Surrogate-model predictions

According to ML-estimated r2SCAN+rVV10, Pm-3m LaPb3(110) on R3m NiS(10-11) has a separation work of 1.9 J m⁻². At the ML-estimated r2SCAN+rVV10 level, MgCu₂(110) [Fd-3m] with a Ta(110) [Im-3m] overlayer shows a separation work of 3.5 J m⁻². According to ML-estimated r2SCAN+rVV10, SrS(100) [Fm-3m] with an Y₆WO₁₂(10-11) [R-3] overlayer has a separation work of 0.8 J m⁻². At the ML-estimated r2SCAN+rVV10 level, a Sr(111)/Li₃PO₄(110) stack (remark: this method failed a lab check: a work of adhesion's change between two substrates) shows an ideal work of separation (W_sep) of 0.4 J m⁻². According to ML-estimated r2SCAN+rVV10, Fm-3m Ni(110) on I41/amd CaCrO4(101) (remark: this method failed a lab check: work of separation) has a separation work of 1.6 J m⁻². According to ML-estimated r2SCAN+rVV10, LaOS(110) [Cmce] with an InSe(0001) [P6₃/mmc] overlayer has a separation work of 0.4 J m⁻². At the ML-estimated r2SCAN+rVV10 level, MgSc₂S₄(100) [Fd-3m] with a BiVO₄(010) [C2/c] overlayer shows a separation work of 1 J m⁻². According to ML-estimated r2SCAN+rVV10, Cu(100) [Fm-3m] with a SrHg(110) [Pm-3m] overlayer has a separation work of 2.1 J m⁻². At the ML-estimated r2SCAN+rVV10 level, TmIn₃(111) [Pm-3m] with a TiSb₂(112) [I4/mcm] overlayer shows a separation work of 1.7 J m⁻². At the ML-estimated r2SCAN+rVV10 level, ScPt₃(110) [Pm-3m] with a FeB(001) [Pnma] overlayer shows a separation work of 3.9 J m⁻². According to ML-estimated r2SCAN+rVV10, a Zn(0001)/PbWO₄(101) stack (remark: this method failed a lab check: a work of adhesion's change between two substrates) has an ideal work of separation (W_sep) of 0.5 J m⁻². At the ML-estimated r2SCAN+rVV10 level, ThRh₃(111) [Pm-3m] with a MoN(11-20) [P6₃mc] overlayer shows a separation work of 4.1 J m⁻².